NaH3Ta4O12 (R3c), (01-12) surface
functional: ML-r²SCAN
E_surf: 0.98 J/m2

HgLi2Se4Sn (#7)
functional: ML-r²SCAN
incompressibility: 32.0 GPa

Er3Ge4Ni4 (#71), (001) surface plane
functional: ML-r²SCAN
E_surf: 1.58 J/m2

Hg2P2O7·2H2O (#2), Li_Hg center
functional: ML-r2SCAN with HSE06 band edges
remark: further charges may be stable
(0/-1) CTL above the VBM: 1.41 eV